Surrogate-model predictions

## corundum (Al2O3), Cl_O–Ta_Al
estimated HSE06 hybrid DFT results
binding energy for Cl_O⁻ + Ta_Al²⁻ -> (Cl_O–Ta_Al)³⁻ (positive = bound): 2.01 eV

## monoclinic ZrO2 in P21/c, monoclinic, Ti_Zr–Zr_i
ML-estimated HSE06 hybrid DFT results
binding energy for Ti_Zr⁻ + Zr_i²⁺ -> (Ti_Zr–Zr_i)⁺ (positive = bound): 1.33 eV

## hafnon (HfSiO4), Be_Hf–Zr_Hf
ML-HSE06 hybrid DFT results
binding energy for Be_Hf⁻ + Zr_Hf⁰ -> (Be_Hf–Zr_Hf)⁻ (positive = bound): 0.13 eV

## ZrSiO4 in I41/amd, tetragonal, Fe_Zr–O_i
surrogate HSE06 hybrid DFT results
remark: shallow levels aren't counted
transition level ε(+/0) measured from the VBM: 0.83 eV

## rutile TiO2, Cl_O–Ni_Ti
estimated HSE06 hybrid DFT results
binding energy for Cl_O⁺ + Ni_Ti⁰ -> (Cl_O–Ni_Ti)⁺ (positive = bound): 0.43 eV

## zinc-blende GaAs in F-43m, Mo on Ga's site next to interstitial F
ML-HSE06 hybrid DFT results
remark: shallow levels aren't counted
transition level ε(+/0) measured from the VBM: 0.44 eV

## ZnO, S_O–Sb_Zn
ML-estimated HSE06 hybrid DFT results
binding energy for S_O⁰ + Sb_Zn⁺ -> (S_O–Sb_Zn)⁺ (positive = bound): 0.12 eV

## h-BN in P63/mmc, hexagonal, F_N–O_N
surrogate HSE06 hybrid DFT results
remark: shallow levels aren't counted
transition level ε(2+/+) measured from the VBM: 1.75 eV

## α-quartz SiO2 in P3221, trigonal, Sc_Si–K_i
estimated HSE06 hybrid DFT results
remark: shallow levels aren't counted
transition level ε(+/0) measured from the VBM: 0.81 eV

## ZrHfO4 in Pc, monoclinic, In_Hf–Ta_Hf, compositionally ordered alloy
ML-predicted HSE06 hybrid DFT results
binding energy for In_Hf⁻ + Ta_Hf⁻ -> (In_Hf–Ta_Hf)²⁻ (positive = bound): -0.1 eV

## m-HfO2, Ba_Hf–Sr_Hf
ML-HSE06 hybrid DFT results
remark: shallow levels aren't counted
transition level ε(2-/4-) measured from the VBM: 2.27 eV

## GaN, C_N–Cu_i
ML-estimated HSE06 hybrid DFT results
binding energy for neutral pair from neutral constituents (positive = bound): 3.46 eV

## SiC in P63mc, vanadium migration by the interstitial mechanism, 4H, charge 0
surrogate HSE06 hybrid DFT results
migration barrier: 2.82 eV

## tetragonal GeO2, Cd_Ge–Y_Ge
ML-predicted HSE06 hybrid DFT results
binding energy for Fermi level at the conduction band minimum (positive = bound): -0.76 eV

## hexagonal La2O3, Co_i–O_i
ML-predicted HSE06 hybrid DFT results
binding energy for Co_i⁰ + O_i²⁻ -> (Co_i–O_i)²⁻ (positive = bound): 0.44 eV

## 2H-WS2, Nb_W–Ti_W
ML-predicted HSE06 hybrid DFT results
binding energy for Nb_W⁻ + Ti_W⁰ -> (Nb_W–Ti_W)⁻ (positive = bound): -0.07 eV

## Si, Ag_Si–Cr_i
ML-estimated HSE06 hybrid DFT results
remark: shallow levels aren't counted
transition level ε(+/0) measured from the VBM: 0.41 eV

## monoclinic Ga2O3, B_Ga–S_O
ML-HSE06 hybrid DFT results
remark: shallow levels aren't counted
transition level ε(2+/0) measured from the VBM: 1.75 eV

## c-In2O3, Al_In–Mn_i
estimated HSE06 hybrid DFT results
remark: shallow levels aren't counted
transition level ε(3+/2+) measured from the VBM: 1.4 eV

## MgO, Li_Mg–Co_i
ML-estimated HSE06 hybrid DFT results
remark: shallow levels aren't counted
transition level ε(+/0) measured from the VBM: 3.59 eV

## 2H-WSe2, Fe_i–N_i
surrogate HSE06 hybrid DFT results
binding energy for Fermi level at the valence band maximum (positive = bound): -0.18 eV

## AlN, Sc_Al–Sn_Al
surrogate HSE06 hybrid DFT results
remark: shallow levels aren't counted
transition level ε(+/-) measured from the VBM: 4.36 eV

## 2H-MoS2, P_S–Se_S
ML-HSE06 hybrid DFT results
binding energy for Fermi level at the valence band maximum (positive = bound): -0.04 eV

## fluorite CaF2, Cd_Ca–Y_Ca
ML-HSE06 hybrid DFT results
binding energy for Cd_Ca⁺ + Y_Ca⁺ -> (Cd_Ca–Y_Ca)²⁺ (positive = bound): -0.17 eV